Estimated by a model fitted to DFT

ML-HSE06 predicts that Zr on B's site next to a vacancy of N in h-BN [P63/mmc] (remark: shallow levels aren't counted) has a transition level above valence band (+2/+1) of 1.15 eV.
ML-predicted HSE06 gives interstitial Sr diffusion in 3C-carborundum (q = +2) a migration barrier of 2.33 eV.
surrogate r²SCAN predicts that interstitial Cl diffusion in bixbyite yttrium(III) oxide (q = +3) has a migration barrier of 2.04 eV.
ML-HSE06 gives interstitial Fe diffusion in gallium(III) nitride (GaN) (q = +3) a migration barrier of 1.63 eV.